Rough figures, taken from calculations and perturbed at random

Formula  Symmetry  System  Method  Remark  Result
monoclinic HfO2  -  nearest-neighbor pair of a F_i interstitial and In in place of one Hf atom  approximate HSE06  In_Hf–F_i can rearrange into a lower defect; F_i can rearrange into a lower defect  fixed-charge binding energy (q = -2) -0.05 eV
wurtzite AlN  P63mc  B_Al-Hf_Al pair  approximate HSE06  -  binding energy (positive if they attract) (B_Al(+1) + Hf_Al(+1) → B_Al–Hf_Al(+2)) -0.05 eV
zinc-blende InP  -  N on P's site next to Si on In's site  approximate HSE06  -  neutral complex dissociation energy 0.03 eV
α-quartz SiO2  P3221  Zr_Si substitutional defect immediately neighbouring substitutional Zr on the Si site  approximate HSE06  -  complex binding energy, Zr_Si(0) + Zr_Si(0) + h⁺ → Zr_Si–Zr_Si(+1) 0.51 eV
silicon  -  As_Si-P_Si complex  approximate HSE06  -  binding energy (positive if they attract) (between neutral defects) -0.01 eV
HfZrO4  Pc  nearest-neighbor pair of Si on the Hf site and La on the Hf site, an ordered alloy  approximate HSE06  -  binding energy for all-neutral constituents 0.63 eV
wurtzite ZnO  P63mc  F on the O site next to substitutional Mg on the Zn sublattice  approximate HSE06  -  binding energy (positive if they attract) (between neutral defects) 0.57 eV
4H-SiC  -  nearest-neighbor pair of an O_i interstitial and a Sc_Si substitution  approximate HSE06  -  binding energy (positive if they attract) (Sc_Si(-1) + O_i(-2) → Sc_Si–O_i(-3)) 0.11 eV
bixbyite In2O3  -  nearest-neighbour configuration of substitutional N on the O site and H at an interstitial site  approximate HSE06  -  charge-neutral pair binding energy 2.49 eV
monoclinic ZrO2  -  complex of substitutional C on the O sublattice and Mg substituting for Zr  approximate HSE06  -  binding energy at E_F = mid-gap 3.47 eV
beta-Si3N4  -  Si monovacancy and a vacancy left by a missing N atom on neighbouring sites  approximate HSE06  v_Si can rearrange into a lower defect  binding energy in the neutral charge state 6.16 eV
molybdenite (MoS2)  P63/mmc  Cl on S's site next to N on S's site  approximate HSE06  -  equilibrium binding energy at the valence band's top 0.66 eV
β-Ga2O3  -  first-neighbour pair formed by the Ge-on-Ga substitution and Hf on the Ga sublattice  approximate HSE06  -  fixed-charge binding energy (q = +2) -0.4 eV
hexagonal La2O3  -  Zr on the La sublattice as a nearest neighbour of one Ge atom in place of a host La atom  approximate HSE06  the host may rearrange around Ge_La–Zr_La(+3)  binding energy of the +3 complex 0.07 eV